Output of a DFT surrogate for materials that may not exist

crystal & space group & theory & shear modulus [GPa] \\
\hline
Ti$_7$C$_6$N & Immm, orthorhombic & ML-DFT (r2SCAN) & 212 \\